Surrogate-model predictions

We ran ML-r2SCAN+rVV10 on a film of Pnnm CrB4(101) on Ibam SiS2(010) (remark: this method failed a lab check: work of separation) and found that its interfacial work of separation is 0.7 J/m^2.

We ran ML-r2SCAN+rVV10 on a film of P21/m ZrSe3(001) on P63mc AlN(11-20) and found that its interfacial work of separation is 0.4 J/m^2.